Formula  Symmetry  System  Functional  Remark  Result
orthorhombic WFe$_2$CoAs$_2$  Pmn2$_1$, no. 31  (120) slab  ML-DFT-r2SCAN  -  surface energy 1.38 J/m²
triclinic C$_{14}$H$_{15}$N$_5$S$_2$  P$\bar{1}$, no. 2  -  ML-r2SCAN+rVV10  -  predicted band gap 2.56 eV
non-crystalline Ge$_{0.07}$Te$_{0.36}$Se$_{0.57}$  -  -  ML-r2SCAN+rVV10  a learned potential made the glass  Young's modulus 15.8 GPa
orthorhombic CuAlPt$_2$P$_4$  Pmn2$_1$, no. 31  -  ML-r2SCAN+rVV10  -  shear modulus 60 GPa
rhombohedral CsPrTe$_2$  R$\bar{3}$m, no. 166  -  ML-DFT-HSE06  -  electronic permittivity 5.75
rhombohedral Sr$_{10}$V$_3$AgSn$_8$  R$\bar{3}$, no. 148  -  ML-DFT-r2SCAN  -  formation energy -0.53 eV per atom
orthorhombic AlGaN$_2$(110) [wurtzite (10-10)]/monoclinic ZrS$_3$(001)  -  -  ML-r2SCAN+rVV10  this method failed a lab check  work of separation 0.40 J/m²
cubic AlP  F$\bar{4}$3m, no. 216  vanadium substituting for aluminum  an ML model of the study of a defect (r2SCAN, against HSE06's band edges)  further charges may be stable  defect's formation energy in mid-gap, under the growth that favours it 1.57 eV
Pt$_3$Pb/CdTe(001) Schottky junction  -  -  ML-r2SCAN with HSE06 band edges  this method failed a lab check  electron barrier 0.37 eV
Rb2PbO3  Cmc21  -  ML-r2SCAN+rVV10  -  shear modulus 16.8 GPa
monoclinic Mo$_4$O(AsO$_4$)$_2$  P2$_1$/c, no. 14  -  ML-r2SCAN+U  -  hole mass 5.5 m_e
crystalline LuCu gate on a-ZrO$_2$  -  -  ML-DFT-r2SCAN  a learned potential made the glass; this method failed a lab check  effective work function 3.52 eV
LaRh$_3$/AlAs(110) Schottky junction  -  -  ML-r2SCAN with HSE06 band edges  this method failed a lab check  electron barrier 0.85 eV
orthorhombic Ba$_2$PdH$_4$  Pnma, no. 62  -  ML-DFT-r2SCAN  -  hole mass 1.39 m_e
(NH4)3Ir2(SO4)F9·2H2O  C2/m  -  ML-r2SCAN+rVV10  -  predicted band gap 2.12 eV
BRe3O12  R3m  -  ML-r2SCANh  -  electronic permittivity 2.79